Properties predicted by machine learning for possibly hypothetical materials (not calculations)

BiCu2O4 (I-4)
functional: ML-r2SCAN+U shifted to the HSE06 gap
photon energy hν at the 10 per micron onset of direct absorption: 1.5 eV

Rb2SiTe2S (P-1)
functional: ML-r2SCAN shifted to the HSE06 gap + spin-orbit coupling
photon energy hν at the 10 per micron onset of direct absorption: 3.4 eV

Li2Al2SiSe6 (Cc)
functional: ML-r2SCAN+rVV10 shifted to the HSE06 gap
photon energy hν at the 10 per micron onset of direct absorption: 4.2 eV

AgAl(SeO3)2 (Pna21)
functional: ML-r2SCAN shifted to the HSE06 gap
photon energy hν at the 10 per micron onset of direct absorption: 5.7 eV

CsMgScBr6 (R3m)
functional: ML-r2SCAN shifted to the HSE06 gap + spin-orbit coupling
photon energy hν at the 10 per micron onset of direct absorption: 4.6 eV

Zr(HVO3)2 (P-3m1)
functional: ML-r2SCAN+rVV10 shifted to the HSE06 gap
photon energy hν at the 10 per micron onset of direct absorption: 4.5 eV

ordered Ba2NI0.2Cl0.8 (R-3m)
functional: ML-r2SCAN+rVV10 shifted to the HSE06 gap
photon energy hν at the 10 per micron onset of direct absorption: 3.1 eV

RbBiSe2 (R-3m)
functional: ML-r2SCAN shifted to the HSE06 gap + spin-orbit coupling
photon energy hν at the 10 per micron onset of direct absorption: 1.8 eV

CsNaMnBr4 (Cm)
functional: ML-r2SCAN+U+rVV10 shifted to the HSE06 gap
photon energy hν at the 10 per micron onset of direct absorption: 5.6 eV

GdAgAs4O12 (I4)
functional: ML-r2SCAN shifted to the HSE06 gap
photon energy hν at the 10 per micron onset of direct absorption: 6.0 eV

C11H11ClNO5Re (Pc)
functional: ML-r2SCAN+rVV10 shifted to the HSE06 gap
photon energy hν at the 10 per micron onset of direct absorption: 4.0 eV

Li5AsO (C2/c)
functional: ML-r2SCAN+rVV10 shifted to the HSE06 gap
photon energy hν at the 10 per micron onset of direct absorption: 3.1 eV

Sn2(SO4)3 (P-1)
functional: ML-r2SCAN shifted to the HSE06 gap
photon energy hν at the 10 per micron onset of direct absorption: 5.0 eV

Si28H28Hf2O8 (P-1)
functional: ML-r2SCAN+rVV10 shifted to the HSE06 gap
photon energy hν at the 10 per micron onset of direct absorption: 2.9 eV

Ge3FeTe4 (Pmn21)
functional: ML-r2SCAN+rVV10 shifted to the HSE06 gap
photon energy hν at the 10 per micron onset of direct absorption: 1.3 eV

MgOsF6 (R-3)
functional: ML-r2SCAN shifted to the HSE06 gap
photon energy hν at the 10 per micron onset of direct absorption: 5.0 eV